Estimates for ideal, clean interfaces

ML-estimated r²SCAN+rVV10 predicts that P6422 TaSi2(0001) on R3m InSe(0001) (remark: this method failed a lab check: work of separation) has a separation work of 0.7 J/m^2.